Task: estimate the ML-r2SCAN result for IrFrF₆ (C2/m).
Answer: electronic permittivity 2.6

Task: estimate the ML-r2SCAN+rVV10 result for monolayer PtS₂/Ca₂N.
Answer: unrelaxed work of separation 2.2 J/m²